crystal & symmetry & functional & remark & result \\
\hline
triclinic C17H15ClO & P-1, no. 2 & ML-r²SCAN+rVV10 shifted to the HSE06 gap & - & direct absorption onset at α = 10 μm⁻¹ 3.85 eV \\
trigonal Sc-Ru-Ga compound Sc2Ru3Ga & P-3m1, no. 164 & ML-r²SCAN & probably metallic, and in good metals electrons carry most of the heat & minimum phonon thermal conductivity 1.02 W/(m·K) \\
cubic Zr-Ni-Rh-Zn compound ZrNiRhZn & F-43m, no. 216 & ML-r²SCAN & - & optical reflectivity R at 550 nm 44.8 % \\
cubic Ni-Sn-In compound Ni4SnIn & F-43m, no. 216 & ML-r²SCAN & - & 400–700 nm absorption cross section per volume of a sphere in water in the small-particle limit 20.5 μm²/μm³ \\